## RbMgF3 [Pm-3m, #221], absolute temperature 300 K
ML-DFT (r2SCAN) results
percentage of the inverse lifetime of heat-carrying phonons due to four-phonon collisions: 9.6

## SrSeO4 [Cmce], (110) surface
ML-DFT (r2SCAN) results
half the trace of the surface stress tensor (tensile positive): 0.74 N/m